Estimates for ideal, clean interfaces

We ran surrogate r²SCAN+rVV10 on P63/mmc Ru2B3(10-10) on I4/mmm Pa(110) and found that its work of interfacial separation is 5.13 J/m². We ran surrogate r²SCAN+rVV10 on tetragonal YB4(100) on top of monoclinic As2Te3(001) (remark: this method failed a lab check: work of separation) and found that its work of interfacial separation is 2.06 J/m². When P63/mmc Co(0001) on Fm-3m ZrN(100) is calculated with surrogate r²SCAN+rVV10, the work of interfacial separation is 2.75 J/m². We ran surrogate r²SCAN+rVV10 on hexagonal NdGa2(10-12) on top of hexagonal NbN(10-10) and found that its work of interfacial separation is 2.24 J/m². When I4/m Ti5Se4(100) on P63mc CdBr2(0001) [4H polytype] is calculated with surrogate r²SCAN+rVV10 (remark: this method failed a lab check: work of separation), the work of interfacial separation is 0.25 J/m². We ran surrogate r²SCAN+rVV10 on cubic Sc3InN(100) on top of rhombohedral Sb2Te3(0001) (remark: this method failed a lab check: work of separation) and found that its work of interfacial separation is 2.02 J/m². When trigonal Ti6O(0001) on top of MAX-phase Ti2GaN(0001) is calculated with surrogate r²SCAN+rVV10, the work of interfacial separation is 4.76 J/m². When 3C-Ag(100) on top of bcc Cr(111) is calculated with surrogate r²SCAN+rVV10, the work of interfacial separation is 2.59 J/m². When a K(110)/TiO2(001) (anatase structure) stack is calculated with surrogate r²SCAN+rVV10 (remark: this method failed a lab check: a work of adhesion's change between two substrates), the work of separation (WoS) is 1.23 J/m². When Pm-3m LaZn(110) on I4/mcm Ba3SiO5(112) is calculated with surrogate r²SCAN+rVV10 (remark: this method failed a lab check: work of separation), the work of interfacial separation is 0.83 J/m². We ran surrogate r²SCAN+rVV10 on cubic BaNbO3(100) on top of cubic CdS(110) (remark: this method failed a lab check: work of separation) and found that its work of interfacial separation is 0.97 J/m². We ran surrogate r²SCAN+rVV10 on a Rh(001)/Na2O(111) (antifluorite structure) stack (remark: this method failed a lab check: a work of adhesion's change between two substrates) and found that its work of separation (WoS) is 0.78 J/m². We ran surrogate r²SCAN+rVV10 on hexagonal AuSn(10-10) on top of orthorhombic CaB2O4(001) (remark: this method failed a lab check: work of separation) and found that its work of interfacial separation is 0.42 J/m². We ran surrogate r²SCAN+rVV10 on cubic RhSi(100) on top of cubic Ir(100) and found that its work of interfacial separation is 4.51 J/m². When SiC(110) [F-43m] on top of rhombohedral LiRhO2(10-14) is calculated with surrogate r²SCAN+rVV10, the work of interfacial separation is 3.66 J/m². We ran surrogate r²SCAN+rVV10 on a Re(0001)/Mo-terminated SrMoO3(001) (cubic perovskite structure) stack (remark: this method has passed no lab check, and failed one on pairs that react) and found that its work of separation (WoS) is 2.83 J/m². When monoclinic NbSe3(001) on top of InSe(0001) [P6_3/mmc] is calculated with surrogate r²SCAN+rVV10 (remark: this method failed a lab check: work of separation), the work of interfacial separation is 0.27 J/m². When trigonal SrMg2Sb2(0001) on top of rhombohedral RbLaO2(10-14) is calculated with surrogate r²SCAN+rVV10, the work of interfacial separation is 0.87 J/m². We ran surrogate r²SCAN+rVV10 on hexagonal PbI2(0001) [4H polytype] on top of yellow TlI(010) and found that its work of interfacial separation is 0.2 J/m². We ran surrogate r²SCAN+rVV10 on hexagonal Zr5Si3(10-10) on top of cubic Cu3Au(100) and found that its work of interfacial separation is 3.76 J/m². When rhombohedral double perovskite Ba2BiSbO6(11-20) on top of half-Heusler HoNiSb(110) is calculated with surrogate r²SCAN+rVV10, the work of interfacial separation is 2.05 J/m². We ran surrogate r²SCAN+rVV10 on a Ni(001)/AlN(11−20) (wurtzite structure) stack (remark: this method failed its lab check) and found that its work of separation (WoS) is 2.48 J/m². We ran surrogate r²SCAN+rVV10 on a Fe(110)/BaO(001) (rock salt structure) stack (remark: this method failed a lab check: a work of adhesion's change between two substrates) and found that its work of separation (WoS) is 0.92 J/m². When P4/mmm PdHg(101) on P-3m1 Ag2F(10-10) is calculated with surrogate r²SCAN+rVV10, the work of interfacial separation is 1.38 J/m². When P63/mmc AlTi4N3(0001) on Pm-3m FeNi3(111) is calculated with surrogate r²SCAN+rVV10, the work of interfacial separation is 5.56 J/m². We ran surrogate r²SCAN+rVV10 on tetragonal Hf2Si(001) on top of NaCl-type LiI(100) (remark: this method failed a lab check: work of separation) and found that its work of interfacial separation is 0.99 J/m². When a Co(0001)/VN(110) (rock salt structure) stack is calculated with surrogate r²SCAN+rVV10 (remark: this method has passed no lab check, and failed one on pairs that react), the work of separation (WoS) is 3.73 J/m². We ran surrogate r²SCAN+rVV10 on cubic InAs(111)A on top of wurtzite CuI(0001)B and found that its work of interfacial separation is 1.01 J/m². When cubic MgPd(100) on top of cubic AlAs(110) is calculated with surrogate r²SCAN+rVV10 (remark: this method failed a lab check: work of separation), the work of interfacial separation is 1.99 J/m². When tetragonal TiGa3(112) on top of cubic ScAs(100) is calculated with surrogate r²SCAN+rVV10, the work of interfacial separation is 1.41 J/m². When hexagonal YGa2(0001) on top of tetragonal CuAu(110) is calculated with surrogate r²SCAN+rVV10, the work of interfacial separation is 3.1 J/m². When hexagonal Mn5Ge3(10-10) on top of orthorhombic CoB(001) is calculated with surrogate r²SCAN+rVV10, the work of interfacial separation is 3.28 J/m².